| Compound | Symmetry | Functional | Result |
|---|---|---|---|
| Sc2Mg2PdPt2Au | #115 | ML-r2SCAN meta-GGA | plasma energy ħω_p 6.3 eV |
| Dy2IrGe | #193 | ML-r2SCAN meta-GGA | r2SCAN plasma frequency 3.4 eV |
| MnAg | #11 | ML-r2SCAN meta-GGA | plasma energy ħω_p 4.4 eV |
| Na9Sb4 | #63 | ML-r2SCAN meta-GGA | plasma energy ħω_p 1.5 eV |
| Ti3C | #71 | ML-r2SCAN meta-GGA | plasma energy ħω_p 3.3 eV |
| Sc6SnSi2Se3 | #156 | ML-r2SCAN meta-GGA | plasma energy ħω_p 2.7 eV |
| CaGdMg2 | #123 | ML-r2SCAN meta-GGA | plasma energy ħω_p 3.2 eV |
| LaFeTiIn5 | #44 | ML-r2SCAN meta-GGA | plasma energy ħω_p 2.2 eV |
| TiCr4C5 | Immm | ML-r2SCAN meta-GGA | plasma energy ħω_p 3.0 eV |
| Ta2Al3S10 | #11 | ML-r2SCAN meta-GGA | plasma energy ħω_p 1.0 eV |
| BaSr10Be2 | #144 | ML-r2SCAN meta-GGA | plasma energy ħω_p 1.4 eV |
| Eu3TaP3O | Pnma | ML-r²SCAN+rVV10 | plasma energy ħω_p 0.5 eV |